Surrogate-model predictions for known or invented materials (not first-principles results):

[ML-r²SCAN+rVV10] monolayer PtTe2 on Mo(111): unrelaxed work of separation = 2.62 J/m²
[ML-r²SCAN+rVV10] ML α-In2Se3 (octahedral In down)/Rh(110) interface: unrelaxed work of separation = 2.68 J/m²
[ML-r²SCAN+rVV10] ML arsenene/CuZn(110) interface: unrelaxed work of separation = 0.86 J/m²
[ML-r²SCAN+rVV10] ML SnS/1T-TaS2 interface: unrelaxed work of separation = 0.38 J/m²
[ML-r²SCAN+rVV10] monolayer TiS3 on Pt(111): unrelaxed work of separation = 1.56 J/m²
[ML-r²SCAN+rVV10] ML PdSe2/Au(111) interface: unrelaxed work of separation = 0.83 J/m²
[ML-r²SCAN+rVV10] ML MoSi2N4/RuAl(110) interface: unrelaxed work of separation = 0.42 J/m²
[ML-r²SCAN+rVV10] monolayer HfSe2 on Hf(0001): unrelaxed work of separation = 1.97 J/m²
[ML-r²SCAN+rVV10] ML α-In2Se3 (tetrahedral In down)/Ni(111) interface: unrelaxed work of separation = 1.28 J/m²
[ML-r²SCAN+rVV10] ML PbI2/NbN(100) interface: unrelaxed work of separation = 1.02 J/m²
[ML-r²SCAN+rVV10] monolayer phosphorene on Os(0001): unrelaxed work of separation = 3.72 J/m²
[ML-r²SCAN+rVV10] monolayer PdSe2 on Td-WTe2: unrelaxed work of separation = 0.28 J/m²